Estimated by a model fitted to DFT

Fe (100) covered by PrPt2 (100) was studied in estimated r2SCAN+rVV10, where its work of separation equals 3.5 J/m². R-3m BaTiF6(11-20) on Fddd SrN6(113) was studied in estimated r2SCAN+rVV10, where its work of separation equals 0.5 J/m². Within estimated r2SCAN+rVV10, rhombohedral LaAlO3 (10-14) covered by LiTl (100) (remark: this method failed a lab check: work of separation) is found to have a work of separation of 1.1 J/m². Within estimated r2SCAN+rVV10, Pnma SrRuO3(010) on Fd-3m ZrW2(100) is found to have a work of separation of 5.6 J/m². Within estimated r2SCAN+rVV10, I41/amd WB(112) on Fm-3m Cu(110) is found to have a work of separation of 3.3 J/m². YOF (0001) covered by Y4C5 (010) was studied in estimated r2SCAN+rVV10 (remark: this method failed a lab check: work of separation), where its work of separation equals 1.2 J/m². SiO2 (110) (I-42d) covered by TbZn (100) was studied in estimated r2SCAN+rVV10 (remark: this method failed a lab check: work of separation), where its work of separation equals 3.3 J/m². LaRh (111) covered by Ti3AlN (110) was studied in estimated r2SCAN+rVV10, where its work of separation equals 3.1 J/m². Within estimated r2SCAN+rVV10, bcc W (110) covered by Nb2AlC (10-10) is found to have a work of separation of 3.2 J/m². Within estimated r2SCAN+rVV10, Sc2Se3 (001) covered by Pd3B (001) (remark: this method failed a lab check: work of separation) is found to have a work of separation of 1.3 J/m². P42/nmc Nb4O5(101) on Fm-3m Ag(100) was studied in estimated r2SCAN+rVV10, where its work of separation equals 1.4 J/m². Within estimated r2SCAN+rVV10, CaHBr (001) covered by KAuO2 (010) is found to have a work of separation of 0.1 J/m². I4/mmm TiAl3(101) on Pnma YCuS2(100) was studied in estimated r2SCAN+rVV10 (remark: this method failed a lab check: work of separation), where its work of separation equals 1.4 J/m². Within estimated r2SCAN+rVV10, La2SiO5 (010) covered by RhSi (110) (remark: this method failed a lab check: work of separation) is found to have a work of separation of 1 J/m². InSb (111)B covered by Pt (111) was studied in estimated r2SCAN+rVV10 (remark: this method failed a lab check: work of separation), where its work of separation equals 2.3 J/m². C2/m NbTe2(20-1) on Fm-3m NiSi2(111) was studied in estimated r2SCAN+rVV10, where its work of separation equals 0.8 J/m².